Surrogate-model predictions

Rh(111) deposited on Pd<sub>3</sub>B(001)
functional: ML-r2SCAN+rVV10
ideal work of separation: 3.75 J/m^2

Ti<sub>2</sub>AlC(0001) deposited on CaZn<sub>2</sub>As<sub>2</sub>(0001)
functional: ML-r2SCAN+rVV10
remark: this method failed a lab check: work of separation
ideal work of separation: 2.85 J/m^2

ScAl<sub>3</sub>C<sub>3</sub>(0001) deposited on rhombohedral GeTe(11-20)
functional: ML-r2SCAN+rVV10
ideal work of separation: 1.76 J/m^2

PtCoO<sub>2</sub>(01-12) deposited on monoclinic HfO<sub>2</sub>(11-1)
functional: ML-r2SCAN+rVV10
remark: this method failed a lab check: work of separation
ideal work of separation: 1.37 J/m^2

PtCoO<sub>2</sub>(0001) deposited on Rh(111)
functional: ML-r2SCAN+rVV10
ideal work of separation: 5.77 J/m^2

Ga(111) deposited on SrAs(10-10)
functional: ML-r2SCAN+rVV10
remark: this method failed a lab check: work of separation
ideal work of separation: 1.39 J/m^2

Ti<sub>3</sub>O(0001) deposited on InAs(111)A
functional: ML-r2SCAN+rVV10
remark: this method failed a lab check: work of separation
ideal work of separation: 2.56 J/m^2

InGaN<sub>2</sub>(010) [wurtzite (10-10)] deposited on BP(111)B
functional: ML-r2SCAN+rVV10
ideal work of separation: 2.9 J/m^2

Ba<sub>3</sub>As<sub>2</sub>O<sub>8</sub>(01-12) deposited on cubic GaN(110)
functional: ML-r2SCAN+rVV10
ideal work of separation: 1.09 J/m^2

P63/mmc MnBi(10-10) on Pm-3m ThRh3(100)
functional: ML-r2SCAN+rVV10
ideal work of separation: 3.44 J/m^2

Sr(0001) deposited on Mo<sub>2</sub>N(001)
functional: ML-r2SCAN+rVV10
ideal work of separation: 1.78 J/m^2

BaPd(010) deposited on YRh<sub>2</sub>(111)
functional: ML-r2SCAN+rVV10
ideal work of separation: 1.84 J/m^2

GaSb(110) deposited on cubic SrZrO<sub>3</sub>(100)
functional: ML-r2SCAN+rVV10
ideal work of separation: 0.63 J/m^2

Ni(111) on a ThO<sub>2</sub>(110) substrate
functional: ML-r2SCAN+rVV10
remark: this method failed a lab check: a work of adhesion's change between two substrates
ideal work of separation: 1.3 J/m^2

MgPd(111) deposited on YI<sub>3</sub>(0001)
functional: ML-r2SCAN+rVV10
remark: this method failed a lab check: work of separation
ideal work of separation: 0.57 J/m^2

CoCr<sub>2</sub>O<sub>4</sub>(100) deposited on SiSe<sub>2</sub>(010)
functional: ML-r2SCAN+rVV10
ideal work of separation: 0.47 J/m^2